Formula & Method & Remark & Energy of formation ΔE$_f$ [eV atom⁻¹] \\
\hline
amorphous Ti$_{0.69}$Si$_{0.2}$Nb$_{0.11}$O$_{2.055}$ & ML-r2SCAN+rVV10 & a learned potential made the glass & -3.16 \\
amorphous Se$_{41}$Sn$_{30}$Te$_{29}$ & ML-r2SCAN+rVV10 & a learned potential made the glass & -0.15 \\
amorphous Zr61La37Ta2 oxide & ML-r2SCAN+rVV10 & a learned potential made the glass & -3.71 \\
amorphous Si82Ti18 oxide & ML-r2SCAN+rVV10 & a learned potential made the glass & -3.02 \\
amorphous Zr$_{0.36}$K$_{0.32}$P$_{0.23}$Na$_{0.09}$O$_{1.5}$ & ML-r2SCAN+rVV10 & a learned potential made the glass & -3.00 \\
amorphous Ti$_{0.63}$Ta$_{0.21}$Si$_{0.16}$O$_{2.105}$ & ML-r2SCAN+rVV10 & a learned potential made the glass & -3.17 \\
amorphous C$_{0.38}$Si$_{0.31}$B$_{0.21}$N$_{0.1}$ (2.850 g/cm3) & ML-r2SCAN+rVV10 & a learned potential made the glass & 0.01 \\
amorphous B$_{0.42}$W$_{0.36}$Ge$_{0.13}$La$_{0.09}$O$_{2.105}$ & ML-r2SCAN+rVV10 & a learned potential made the glass & -2.37 \\
amorphous Si$_{0.69}$C$_{0.2}$N$_{0.11}$ (2.169 g/cm3) & ML-r2SCAN+rVV10 & a learned potential made the glass & 0.16 \\
amorphous Si91Ti4Al5 oxide & ML-r2SCAN+rVV10 & a learned potential made the glass & -2.99 \\
amorphous Al$_{0.7}$Zn$_{0.16}$Sn$_{0.14}$O$_{1.49}$ & ML-r2SCAN+rVV10 & a learned potential made the glass & -2.74 \\
amorphous Zr$_{0.55}$Te$_{0.33}$Bi$_{0.12}$O$_{1.94}$ & ML-r2SCAN+rVV10 & a learned potential made the glass & -2.55 \\
amorphous C–H (93 at.% C and 7 at.% H, 2.300 g/cm3) & ML-r2SCAN+rVV10 & a learned potential made the glass & 0.53 \\
amorphous H$_{40}$N$_{25}$S$_5$Si$_{30}$ (2.627 g/cm3) & ML-r2SCAN+rVV10 & a learned potential made the glass & -0.47 \\
amorphous Ge$_{27}$P$_{44}$S$_{29}$ & ML-r2SCAN+rVV10 & a learned potential made the glass & -0.05 \\
amorphous Zr53Ti30Hf11Nb6 oxide & ML-r2SCAN+rVV10 & a learned potential made the glass & -3.53 \\